This document contains no calculations or measurements, only machine-learned estimates of what each named method would give. Some random noise has been added.

In the case of the Al-on-Zn substitution next to substitutional Sc on the Zn site in ZnTe (remark: all defects neutral), the binding energy from surrogate HSE06 is 0.5 eV.
The short answer is that the surrogate HSE06 interstitial binding energy (relative to the existing neutral cluster and a distant neutral interstitial, positive if bound) for silicon containing an extra Cr atom between lattice sites attached to a monovacancy with one Ga substituted in its first shell is 2.5 eV.
For rock salt-type TiN(110) covered first with 6.6 atoms of Mg per square nanometre and then with W(110) (remark: not checked against measurements), surrogate r2SCAN gives the work of adhesion (energy per area to part the interface into relaxed surfaces, leaving the impurity where the energy is lower) as 2.4 J/m².
In the case of the first-neighbour pair formed by interstitial Fe and one Mn atom in an interstitial position in InGaAs2 (P-4m2), the binding energy (cost of moving the two defects far apart, all species neutral) from surrogate HSE06 is 2.1 eV.
With exchange and correlation described by surrogate r2SCAN, the best-site segregation energy (interface minus semiconductor interior) for In occupying one Si site located at the Si(111)/Sn (white tin) boundary (remark: an idealized interface) is -1.0 eV.
The short answer is that the surrogate r2SCAN relaxed separation work for delafossite-type PdCoO2(01-12) covered first with 8.7 N atoms per square nanometre and then with Ru(0001) (remark: not checked against measurements) is 0.9 J/m².
The entry for a vacancy with three Bi and one Mg on neighbouring lattice sites in Si (remark: all defects neutral) records the surrogate HSE06 cumulative binding energy as 7.3 eV.
This section concerns SrTiO3 containing Ni substituting for Sr and the P-on-O substitution as nearest neighbours, whose neutral-state binding energy in surrogate HSE06 is 3.8 eV.
In this work, the binding energy for interstitial Na and one Ti atom in an interstitial position side by side in ZrO2 (P21/c) (remark: all defects neutral) at the surrogate HSE06 level is about 0.26 eV.
Result for the nearest-neighbour pair of H on the Ge sublattice and the Ta_Ge substitutional defect in germanium, surrogate HSE06 level, complex binding energy (sum of the two neutral formation energies minus that of the neutral pair): 2.16 eV.
For the defect-defect binding energy of a complex of a single Mo vacancy and substitutional Se on the S site at nearest-neighbour separation in bulk 2H-MoS2 (remark: all defects neutral), surrogate HSE06 yields about 0.0 eV.
The table lists the surrogate r2SCAN work of separation after relaxation for Na(110) bonded to rhombohedral perovskite-type LaAlO3(10-10) with 0.82 ML of S in between (remark: not checked against measurements) as about 0.4 J/m2.
